# Predictions of a model fitted to DFT

[ML-r²SCAN] La₈AlNi₄Sn₄Rh₆ (Immm): elastic constant (C44) = 24.2 GPa
[ML-r²SCAN] AgAu5Zn6 (Cmmm): elastic constant (C44) = 55.2 GPa
[ML-r²SCAN] Na(Ti₂H₅O₂I)(IO₃) (Cc): elastic constant (C44) = 14.2 GPa
[ML-r²SCAN] BaPtSn₂Zn (I4mm): elastic constant (C44) = 32.7 GPa
[ML-r2SCAN+U] Co₃S₄O₁₀Cl₂ (C2/m): elastic constant (C44) = 19.5 GPa
[ML-r²SCAN] ZrPtPd6 (I4/mmm): elastic constant (C44) = 94.7 GPa
[ML-r²SCAN] Hf₂MgZn₇ (P4̄m2): elastic constant (C44) = 65.6 GPa
[ML-r²SCAN] U2V2In (P4/mbm): elastic constant (C44) = 48.9 GPa
[ML-r²SCAN] Sr2RhIrN2 (Pmmm): elastic constant (C44) = 37.7 GPa
[ML-r²SCAN] Pt2Cu5Zn (Pbam): elastic constant (C44) = 89.9 GPa
[ML-r²SCAN] LaZn2In2 (I4/mmm): elastic constant (C44) = 51.1 GPa
[ML-r²SCAN] Cs₆PdSn₂ (R3̄m): elastic constant (C44) = 3.8 GPa